Surrogate-model predictions

compound, space group, system, theory, remark, result
sphalerite (ZnS), -, Na_Zn–Si_Zn, surrogate HSE06, -, "complex binding energy (EF at the VBM, positive = bound) 1.04 eV"
monoclinic HfO2, -, "V_Hf-mediated Be_Hf diffusion, q = -6", estimated HSE06, -, migration barrier 1.86 eV
zinc-blende GaSb, -, "interstitial W diffusion, q = +1", ML-predicted HSE06, -, migration barrier 1.12 eV
bulk 2H-WS2, -, "interstitial Cl diffusion, q = +1", estimated r²SCAN, -, migration barrier 0.8 eV
3C-SiC, -, Mo_C–O_C, ML-predicted HSE06, -, "complex binding energy (neutral pair from neutral constituents, positive = bound) 1.23 eV"
anatase (TiO2), -, Na_Ti–Se_O, ML-predicted HSE06, -, "complex binding energy (Fermi level at the host's own trapped hole's level, positive = bound) 0.76 eV"
corundum (Al2O3), -, C_O–In_Al, ML-predicted HSE06, -, "complex binding energy (neutral pair from neutral constituents, positive = bound) 0.4 eV"
zircon-type HfSiO4, -, Sc_Si–V_Hf, ML-estimated HSE06, shallow levels aren't counted, (+/2+) CTL above the VBM 0.32 eV
diamond cubic Si, Fd-3m, Bi on Si's site next to interstitial K, ML-HSE06, -, "complex binding energy (Bi_Si (q = 0) + K_i (q = +1) + e⁻ -> (Bi_Si–K_i) (q = 0), positive = bound) 0.11 eV"
wurtzite GaN, P63mc, Si on Ga's site next to interstitial Co, ML-predicted HSE06, -, "complex binding energy (EF at the VBM, positive = bound) -1.21 eV"
wurtzite ZnO, -, Al_Zn–Zn_i, estimated HSE06, -, "complex binding energy (EF at the CBM, positive = bound) -0.68 eV"
α-Ge, -, Ga_Ge–N_i, ML-HSE06, -, "complex binding energy (neutral pair from neutral constituents, positive = bound) 1.02 eV"
ZB InP, -, C_In–O_i, estimated HSE06, -, "complex binding energy (C_In (q = -1) + O_i (q = 0) -> (C_In–O_i) (q = -1), positive = bound) 0.76 eV"
ceria (CeO2), -, Sr_Ce–Co_i, estimated HSE06, shallow levels aren't counted, (+/2+) CTL above the VBM 0.91 eV
monoclinic ordered Hf0.5Zr0.5O2, Pc, "Ga_Hf–In_Hf, ordered arrangement of the alloy atoms", ML-HSE06, shallow levels aren't counted, (4−/2−) CTL above the VBM 5.4 eV
w-AlN, -, Sb_Al–Zr_Al, estimated HSE06, shallow levels aren't counted, (2−/−) CTL above the VBM 5.43 eV
monoclinic InGaZnO4 (IGZO), P2/m, "tellurium substituting for oxygen neighboring boron substituting for zinc, ordered alloy", ML-predicted HSE06, -, "complex binding energy (B_Zn (q = +1) + Te_O (q = +2) -> (B_Zn–Te_O) (q = +3), positive = bound) 0.41 eV"
BeO, P63mc, "Mo migration by the vacancy mechanism, wurtzite, on Be's site, paired with a vacancy of Be, charge -2", surrogate r²SCAN, -, migration barrier 2.44 eV
rock-salt TiN, -, V_N-mediated Br_N diffusion, estimated r²SCAN, -, migration barrier 3.85 eV
monoclinic ZrO2, P2_1/c, W_Zr–C_i, ML-predicted HSE06, -, "complex binding energy (W_Zr (q = +1) + C_i (q = +1) -> (W_Zr–C_i) (q = +2), positive = bound) 0.98 eV"
zinc-blende BAs, -, "interstitial Sb diffusion, q = 0", surrogate r²SCAN, -, migration barrier 1.66 eV
alpha-SnO, P4/nmm, Cd_Sn–Cu_i, estimated HSE06, -, "complex binding energy (neutral pair from neutral constituents, positive = bound) 0.5 eV"
β-Si3N4, P63/m, Al on Si's site next to Y on Si's site, ML-HSE06, -, "complex binding energy (Al_Si (q = 0) + Y_Si (q = 0) -> (Al_Si–Y_Si) (q = 0), positive = bound) 0.52 eV"
rutile SnO2, -, "V_O-mediated As_O diffusion, q = +1", ML-predicted r²SCAN, -, migration barrier 2.45 eV